This document contains no calculations or measurements, only machine-learned estimates of what each named method would give. Some random noise has been added.

The table lists the ML-r2SCAN interfacial segregation energy (energy at the preferred interface site, taking the semiconductor interior as zero) for the FeB4/SiGe(001) interface with an interstitial B atom (remark: an idealized interface) as about -4.1 eV.
Evaluating the dopant segregation energy (positive if the dopant prefers the semiconductor interior to every interface site) for Al occupying one Si site at the V3Si/Si(110) interface (remark: an idealized interface) with ML-r2SCAN gives -1.04 eV.
Note on a single Nb interstitial at the Ge(111) face beneath a layer of Mo3Ge (remark: an idealized interface): interfacial dopant segregation energy with ML-r2SCAN is -3.1 eV.
The ML-r2SCAN value of the energy of segregation (dopant at the optimal interface site minus dopant in the semiconductor) for interstitial N at the interface of amorphous Ga0.9Al0.1O1.5 on Si(001) (remark: an idealized interface; a learned potential made the glass) is -1.75 eV.
ML-r2SCAN predicts the segregation energy (energy change on moving the dopant from inside the semiconductor to its most stable interface site) for In substituting for Si at the Ta2C/Si(001) interface (remark: an idealized interface) to be -1.1 eV.
With the ML-r2SCAN functional, the interface segregation energy (referenced to the dopant inside the semiconductor, negative if the best interface site attracts it) for Ge at a site normally held by Si sitting between the WNi4 film and the Si(001) surface (remark: an idealized interface) works out to 0.1 eV.
Going by ML-r2SCAN, the interface segregation energy (referenced to the dopant inside the semiconductor, negative if the best interface site attracts it) for the N_i defect at the YPt3/Ge(111) interface (remark: an idealized interface) should be -2.0 eV.
Result for the amorphous Lu2O3/Ge(001) interface with N occupying one Ge site (remark: an idealized interface; a learned potential made the glass), ML-r2SCAN level, segregation energy per atom (most stable interface position minus a position inside the semiconductor): -0.89 eV.
